Rough figures, taken from calculations and perturbed at random

| compound | space group | case | theory | result |
|---|---|---|---|---|
| 4H-SiC | - | Sc occupying one Si site paired with the H interstitial at nearest-neighbour distance | approximate HSE06 | binding energy (positive if they attract) (Sc_Si(-1) + H_i(+1) → Sc_Si–H_i(0)) 1.63 eV |
| wurtzite ZnO | - | single O vacancy in the first coordination shell of the V_Zn defect | approximate HSE06 | pair binding energy at total charge +1 2.46 eV |
| HfZrO4 | Pc | substitutional La on the Zr sublattice next to a H interstitial, an ordered alloy | approximate HSE06 | binding energy (positive if they attract) (between neutral defects) 4.42 eV |
| C | Fd-3m | first-neighbour pair formed by interstitial C and a single Mg atom replacing C | approximate HSE06 | complex binding energy, Mg_C(-1) + C_i(0) → Mg_C–C_i(-1) 4.37 eV |
| diamond cubic Si | Fd-3m | 1NN complex of S at a site normally held by Si with a single Ge atom replacing Si | approximate HSE06 | binding energy (attraction positive) for Ge_Si(0) + S_Si(+1) → Ge_Si–S_Si(+1) 0.19 eV |
| α-quartz SiO2 | P3221 | N in place of one O atom paired with a H_i interstitial | approximate HSE06 | binding energy (positive if they attract) (N_O(-1) + H_i(+1) → N_O–H_i(0)) 3.92 eV |
| monoclinic ZrO2 | P21/c | Ti_Zr-Y_Zr complex | approximate HSE06 | complex binding energy, Ti_Zr(0) + Y_Zr(0) → Ti_Zr–Y_Zr(0) 0.38 eV |
| monoclinic HfO2 | - | Y in place of one Hf atom beside Mg replacing a Hf atom | approximate HSE06 | stabilization energy of the pair in Mg_Hf(0) + Y_Hf(-1) → Mg_Hf–Y_Hf(-1) 0.3 eV |